Estimated by a model fitted to DFT

surrogate HSE06 predicts that the nearest-neighbour configuration of the Br_O substitutional defect and Ca substituting for Al in alpha-Al2O3 (space group R-3c) has a binding energy (attraction positive) for Br_O(+1) + Ca_Al(0) → Br_O–Ca_Al(+1) of 1.03 eV.
ML-HSE06 predicts that chlorine on the nitrogen site next to interstitial hydrogen in Si2N2O (space group Cmc21) has a binding energy of the +1 complex of 2.83 eV.